Values estimated by a neural network for known or invented materials (not first-principles results):

According to ML-DFT-r2SCAN, the (131) face of As1 Ca3 P2 Ti2 (space group Cmcm, No. 63) has an adsorption energy of H by r2SCAN of -1.09 eV.
According to ML-r2SCAN+U, double perovskite NiMnY2O6 (for T = 300 K) has an isotopically pure lattice thermal conductivity of 6.9 W/(m K).
At the ML model of a dielectric-dependent hybrid + SOC level, the β-Al1.25In0.25Ga0.5O3/β-AlInxGa1−xO3 (x = 0.5) interface, (010) orientation, at the in-plane lattice constant of β-In0.25Ga1.75O3 (remark: this method failed a lab check) shows a hole barrier from the first layer into the second of -0.06 eV.
According to ML-r2SCAN with HSE06 band edges, Sr on Ba's site in BaSiO3 (space group Pnma) (in the growth that favours it most) (remark: further charges may be stable) has a formation energy with Fermi level in mid gap of 0.11 eV.
At the ML-DFT-r2SCAN level, the interface between crystalline V3TaN4 and Al2O3 (remark: a learned potential made the glass) shows a unrelaxed work of separation of 1.36 J/m².
At the ML-DFT-r2SCAN level, LaMgAu2Ga (space group I-4m2) shows an estimated band gap of 0.00 eV.
At the ML-r2SCAN+rVV10 level, Li2 Se7 Sn1 Zn1 (space group I-42m, No. 121) shows a mean electron mass of 0.42 electron masses.
At the ML-DFT-r2SCAN level, Cd1 Ge2 O7 Zr1 (space group C2, No. 5) shows a hole mass of 3.2 m_e.
According to ML-r2SCAN+rVV10, Ca2(NO3)(OH)3 (space group P21) has an energy of formation of -1.71 eV per atom.
At the ML-r2SCAN+rVV10 level, I-42m Cu2ZnGeS4(110) on P213 PdGa(100), lattice match 3 (remark: this method failed a lab check) shows a work of separation of 1.10 J/m².
According to ML-DFT-r2SCAN, the C_i defect in rhombohedral trimethylindium (C3H9In) (remark: further charges may be stable) has a transition level above valence band (0/-1) of 3.88 eV.
At the ML-HSE06 + SOC level, the ZnSe/InAs interface, (001) orientation, at the in-plane lattice constant of GaAs (remark: this method failed a lab check) shows an electron barrier from the first layer into the second of -0.78 eV.
According to an ML model of the study of a defect (r2SCAN, against HSE06's band edges), the Ag_i defect in Mo1 O33 Ta12 (space group C2, No. 5) (remark: further charges may be stable) has a defect's formation energy in mid-gap, under the growth that favours it of 0.04 eV.
According to ML-r2SCAN+rVV10, Ba1 Co2 Mg1 Si2 (space group Cmcm, No. 63) has an estimated band gap of 0.00 eV.
At the ML-DFT-r2SCAN level, amorphous SiO2/HfO2 with an oxide layer of 75% Rb and 25% Lu (remark: a learned potential made the glass; this method failed a lab check; the HfO2 is largely crystalline) shows a threshold shift of -1.687 V.
According to ML-DFT-HSE06, Ca2 O4 Ti1 (space group P-3, No. 147) has an estimated band gap of 5.75 eV.
At the ML-r2SCAN+rVV10 level, amorphous Al61Zr20Si19 oxide (remark: a learned potential made the glass) shows a Young's modulus of 129 GPa.
According to ML-DFT-HSE06, Gd1 Se1 Te1 (space group Cmcm, No. 63) has an estimated band gap of 0.00 eV.
At the ML-DFT-PBEsol level, the (0001) face of Ca1 Sc3 Sn2 (space group P6/mmm, No. 191) shows a work function of 2.73 eV.
At the ML-DFT-r2SCAN level, the interface between crystalline Zr3Sb and ZrO2, with 7 O/nm² at the interface (remark: a learned potential made the glass; this method failed a lab check) shows an effective work function of 3.56 eV.
At the ML-DFT-r2SCAN level, the (100) face of Al1 Li6 (space group C2/m, No. 12) shows a surface energy of 0.56 J/m².
According to ML-DFT-r2SCAN, Hf–W–La–O–N glass (30.5 at.% Hf, 4.5 at.% W, 2.2 at.% La, 33.3 at.% O and 29.5 at.% N) (remark: a learned potential made the glass) has a static dielectric constant of 24.2.
At the ML-DFT-r2SCAN level, ScNiSi2 (space group Immm) shows a shear modulus of 81 GPa.
According to ML-DFT-r2SCAN, BaZn3TiN4 (space group Cm) has a hole mass of 1.42 m_e.